Properties predicted by machine learning for materials that may not exist (not simulated directly)

We ran ML-r2SCAN+rVV10 with HSE06 band edges on CdGeAs2(100) [I-42d] covered by IrGe(001) [Pnma] (remark: this method failed a lab check) and found that its electron barrier height is 0.16 eV.
We ran ML-r2SCAN+U on W2(AsO4)3 (P1) and found that its estimated band gap E_g is 1.64 eV.
When Sc3HfC4 (C2/m) is calculated with ML-r2SCAN, the elastic shear modulus is 126 GPa.
We ran ML-r2SCAN on amorphous Cu52B25Hf11Co12 (remark: a learned potential made the glass) and found that its formation energy per atom (E_form) is -0.06 eV atom⁻¹.
When a Zn-on-S antisite defect (ZnS) in ordered Cd0.5Zn0.5S (P-4m2) is calculated with ML-HSE06 (remark: further charges may be stable), the donor level (+1/0) above E_v is 1.89 eV.
When CsSb4O6I (P6/mmm) is calculated with ML-HSE06, the estimated band gap E_g is 3.29 eV.
When the a-SiO2/a-HfO2 interface with P–Nb oxide interlayer (cation ratio 75:25) is calculated with ML-r2SCAN (remark: a learned potential made the glass; this method failed a lab check; the HfO2 is largely crystalline), the threshold voltage shift ΔV_th is -0.473 V.
We ran ML-r2SCAN with HSE06 band edges on a Mg-on-Ga substitution (MgGa) in Sr2CuGaO3S (P4/nmm) (remark: further charges may be stable) and found that its acceptor level (0/-1) above E_v is 0.13 eV.
We ran ML-r2SCAN+rVV10 on C32H16GeI2N8 (R3) and found that its estimated band gap E_g is 1.54 eV.
We ran ML-HSE06 on Cr4AsPSe2 (I-42m) and found that its estimated band gap E_g is 0.00 eV.
We ran ML-r2SCAN+rVV10 on K3NaMg6Sn2O12 (C2/m) and found that its average electron effective mass is 0.45 m_0.
We ran ML-r2SCAN+U on FeNb2O7 (P-1) and found that its effective mass of holes is 4.4 m_0.
We ran ML-r2SCAN with HSE06's shift on Si0.81Zr0.19O1.455N0.364 glass (remark: a learned potential made the glass; this method failed a lab check) and found that its estimated optical gap E_opt from Tauc extrapolation is 4.48 eV.
When CsRbGeO2S (C2/m) is calculated with ML-r2SCAN, the effective mass of holes is 5.8 m_0.
We ran ML-HSE06 on Y4Ti3O12 (P-1) and found that its estimated band gap E_g is 4.58 eV.
We ran ML-HSE06+D3 on C12H10N2O (Pc) and found that its estimated band gap E_g is 3.57 eV.
When the (101) face of Be2SiO4 (Pnnm) is calculated with ML-r2SCAN, the specific surface energy is 0.94 J/m².
We ran ML-r2SCAN+rVV10 on amorphous Al78Ti18Si4 oxide (remark: a learned potential made the glass) and found that its Young's modulus (Y) is 152 GPa.
We ran ML-r2SCAN+rVV10 on CuSe2(101) [Pnnm] on PtS(112) [P4_2/mmc] (remark: this method failed a lab check) and found that its ideal work of separation is 0.95 J/m².
When MnPd4 (I4/m) is calculated with ML-r2SCAN (remark: without LO-TO splitting), the ω_max(Γ) is 212 cm-1.
We ran ML-r2SCAN on B2Ga3O6N (R3m) and found that its formation energy per atom is -2.04 eV atom⁻¹.
We ran ML-r2SCAN+rVV10 on the (11-20) face of Rb3SbTe3Se (R3m) and found that its specific surface energy is 0.25 J/m².
When P on C's site in C11H22INO2 (P21) is calculated with ML-r2SCAN with HSE06 band edges (remark: further charges may be stable), the donor level (+1/0) above E_v is 2.16 eV.
When 73.4HfO2–21.5Nb2O5–5.1Ta2O5 glass (mol%) is calculated with ML-r2SCAN+rVV10 (remark: a learned potential made the glass), the formation energy per atom (E_form) is -3.35 eV atom⁻¹.